Estimates, from a fitted model

# ML-estimated bulk modulus [GPa]; ML-estimated formation enthalpy [eV/atom]; ML-estimated volume per atom [Å^3]; ML-estimated Young's modulus [GPa]; ML-estimated Debye temperature θ_D [K]
Eu2BN2Cl 56 -1.7 19.57 71 258
La0.73Ca0.27MnO3 155 -2.9 11.71 190 489
Ru₄HoAs₁₂ 136 -0.47 17.92 180 356
PbSrS₃ 45.3 -1.1 25.4 54 222
AlMn₄O₃ 126 -1.7 11.29 150 473
In₂V₃ 114 -0.03 16.83 150 330
Pb₂In₂Cr₂Br₂O₇ 82 -1.8 15.78 90 277
TlBiO2 27.7 -1.0 19.65 39 157
NiS₀.₄Se₀.₆ 103 -0.42 14.95 110 307
CdRh₄Fe₃ 186 -0.16 14.12 170 324
IDy 35.2 -1.2 31.2 49 171
Zr₅N₂ 151 -1.2 17.14 200 368
Pt₅Zn₈ 150 -0.49 14.75 150 291
Zn₀.₅₃Fe₀.₄₇Se 54 -0.62 22.1 62 242
monoclinic Nd₂Mo₃O₁₂ [C2/c] 73 -2.6 14.54 79 325
EuCr₁.₈₄NAs 93 -0.78 15.34 150 318
GaNiMg 91 -0.35 15.07 110 345
K0.49Li0.21MnO2 85 -2.1 12.30 100 435
Rb₂GeBr₆ 13.5 -1.3 32.4 17 133
KSi₃ 37.9 -0.07 24.0 57 384
Ce6Si2Ni 42.2 -0.51 27.1 56 188
Bi₂NiHf₆ 117 -0.42 21.3 160 241
Eu₂Te₃ 42.0 -1.6 32.5 48 166
Ti₄Er₂N₆C 222 -1.7 10.85 370 637